README: all listed values are machine-learned estimates of what the stated method would give and should not be cited as calculations or measurements. Some random noise has been added.

The value we adopt for the estimated HSE06 binding energy of zinc-blende GaP with an interstitial Co atom sitting right next to W substituting for Ga (remark: all defects neutral) is 1.3 eV.
Estimated r2SCAN minimum segregation energy (interface minus semiconductor interior, at the most favourable site) for the Ta/Ge(001) heterointerface hosting the Co_i defect (remark: an idealized interface): -1.9 eV.
For H at a site normally held by O as a nearest neighbour of an empty Zr lattice site in ZrSiO4 (I41/amd), estimated HSE06 gives the pair stabilization energy (energy saved by combining two neutral defects into a neutral complex) as 2.1 eV.
If you need the relaxed separation work for Ag(111) deposited over an amount of B equivalent to 0.73 ML on RuO2(110) (rutile structure) (remark: this method has passed no lab check, and failed one on pairs that react), estimated r2SCAN+rVV10 gives 0.7 J/m².
Estimated r2SCAN+rVV10 work of separation (relaxed, with the impurity staying on whichever surface gives the lower energy) for Cu(111) bonded to SrO-ended cubic perovskite-type SrTiO3(001) with an amount of H equivalent to 0.60 ML in between (remark: this method failed a lab check: a work of adhesion's change between two substrates): 0.9 J/m².
Note that the estimated r2SCAN+rVV10 relaxed work of adhesion for the interface between Cu(111) and N-ended TaN(0001) (tungsten carbide structure) containing a sheet density of 3.8e14 N atoms per cm² (remark: this method has passed no lab check, and failed one on pairs that react) is about 2.45 J/m².
As for an empty Al lattice site directly beside Na at a site normally held by Al in θ-Al2O3 (remark: all defects neutral), the pairwise binding energy with estimated HSE06 comes out at about 1.5 eV.
System: the defect in Si made by adding an extra N atom between lattice sites to the vacancy-dopant cluster BiV; functional: estimated HSE06; interstitial detachment energy (cost of moving the added interstitial far from the cluster, all species neutral): about 3.6 eV.
If you need the interface segregation energy for substitutional Bi on the Si site placed at the RhSi (FeSi type)-on-SiGe(110) interface (remark: an idealized interface), estimated r2SCAN gives -1.1 eV.
We consider one Au atom in place of a host In atom paired with the V_O defect at nearest-neighbour distance in bixbyite In2O3, for which the estimated HSE06 binding energy (separated minus paired, all defects neutral) is 2.43 eV.
Estimated r2SCAN puts the segregation energy (dopant energy at the best interface site minus that inside the semiconductor) for substitutional In on the Si site in the interfacial region of LaC2/Si(001) (remark: an idealized interface) at about -1.3 eV.
The short answer is that the estimated HSE06 binding energy (cost of moving the two defects far apart, all species neutral) for monolayer WS2 containing Ni on the W sublattice and a single O adatom as nearest neighbours is 1.15 eV.
Result for Sc substituting for Si and Cu at a site normally held by Si on neighbouring sites in SiGe (F-43m), estimated HSE06 level, defect binding energy (pair and separate parts all uncharged, positive means bound): -0.1 eV.
This section concerns an interstitial Hf atom as a nearest neighbour of interstitial Hf in bixbyite Y2O3, whose association energy (energy released on pairing, with all species neutral) in estimated HSE06 is -0.1 eV.
Turning to an interstitial Co atom held at a monovacancy with four S substituted in its first shell in Ge, the estimated HSE06 sequential binding energy (energy with which the preformed neutral cluster holds one further neutral interstitial) amounts to 1.55 eV.
The estimated HSE06 value of the overall cluster binding energy (all species neutral, positive when more stable than the fully separated parts) for the Zn3BeV cluster in germanium is 3.3 eV.
The estimated r2SCAN+rVV10 prediction for the relaxed work of separation of the Rh(001)/4H-type SiC(10-10) junction incorporating H at a dose of 1.3e15 cm^-2 (remark: this method failed its lab check) is 1.41 J/m2.
Question: For the Ta interstitial where CaGe meets Ge(001) (remark: an idealized interface), what is the best-site segregation energy in estimated r2SCAN? Answer: -1.47 eV.
